Compound & Space group & System & Theory & Remark & Result \\
\hline
BL CuTe$_2$Br & - & - & ML-r2SCAN+rVV10 & this method failed a lab check & work of separation 0.314 J m⁻² \\
Cs$_2$NaScP$_2$ (cesium sodium scandium phosphide) & P31m, #157 & - & ML-r2SCAN+rVV10 & - & effective mass (holes) 1.51 m0 \\
Cu$_3$Ni$_3$PtO$_8$ (copper nickel platinum oxide) & C2/m, #12 & - & ML-r2SCAN+U & - & bulk elastic modulus 155 GPa \\
CuTa2S4 & P-3m1 & - & ML-r2SCAN+rVV10 & - & plasma frequency 2.87 eV \\
Hf2BeAg & Cmcm & (001) surface & ML-r2SCAN+rVV10 & - & work function φ 4.19 eV \\
K$_5$FeW$_6$O$_{22}$ (potassium iron tungsten oxide) & C2, #5 & - & ML-r2SCAN meta-GGA & - & predicted band gap E$_g$ 2.35 eV \\
GeZn$_2$Zr$_4$ & P$\bar{6}$m2, #187 & - & ML-r2SCAN meta-GGA & - & plasma frequency 2.82 eV \\
Zn$_x$Mg$_{1-x}$Se (x = 0.125)/GaAs$_{1-x}$Sb$_x$ (x = 0.5) heterojunction, pseudomorphic on InAs(001) & - & - & ML-HSE06 + SOC & this method failed a lab check & ΔE$_c$ (GaAs$_{0.5}$Sb$_{0.5}$ relative to Zn$_{0.125}$Mg$_{0.875}$Se) -0.63 eV \\